Formula & Space group & Method & Electronic band gap at the r2SCAN level without SOC [eV] \\
\hline
AgCdPO$_{4}$ & Fdd2, orthorhombic & ML-r2SCAN meta-GGA & 1.64 \\
BaCa$_{2}$TeO$_{6}$ & P2$_{1}$/c, monoclinic & ML-r2SCAN meta-GGA & 3.99 \\
C$_{9}$H$_{14}$ClNO & Cc, monoclinic & ML-r2SCAN meta-GGA & 3.83 \\
CaSeTeO$_{5}$ & Pbca, orthorhombic & ML-r2SCAN meta-GGA & 3.98 \\
Ge6PRuCl4F14 & P1 & ML-r2SCAN meta-GGA & 1.41 \\
N$_{4}$F$_{8}$AsOPS$_{2}$ & P-1, triclinic & ML-r2SCAN meta-GGA & 2.87 \\
ZnC$_{4}$N$_{4}$H$_{2}$S$_{6}$ & Pbcn, orthorhombic & ML-r2SCAN meta-GGA & 2.61 \\
BaAlOAs & Pca21 & ML-r2SCAN meta-GGA & 1.82 \\
CsSnGdBr$_{6}$ & P312, trigonal & ML-r2SCAN meta-GGA & 2.84 \\
Rb$_{3}$La(AsO$_{4}$)$_{2}$ & P2$_{1}$, monoclinic & ML-r2SCAN meta-GGA & 4.69 \\
Ba6Ag4Sn4Se3S12 & P-3m1 & ML-r2SCAN meta-GGA & 0.85 \\
BeIn$_{2}$GeN$_{4}$ & I-4, tetragonal & ML-r2SCAN meta-GGA & 1.44 \\
La$_{3}$AlW$_{2}$O$_{12}$ & C2/c, monoclinic & ML-r2SCAN meta-GGA & 3.96 \\
Fe3As4Te2 & P21/c & ML-r2SCAN meta-GGA & 0.51 \\
C$_{26}$H$_{32}$F$_{2}$S$_{2}$ & P-1, triclinic & ML-r2SCAN meta-GGA & 2.39 \\
LaSe$_{2}$F & C2/m, monoclinic & ML-r2SCAN meta-GGA & 0.72 \\